Estimated by a model fitted to DFT

surrogate r2SCAN+rVV10 predicts that a CuAlS2 (101)/CaNb2O6 (100) junction has a work of separation of 0.46 J/m².

surrogate r2SCAN+rVV10 gives a Nb (100)/Co2MnGe (100) junction a work of separation of 4.78 J/m².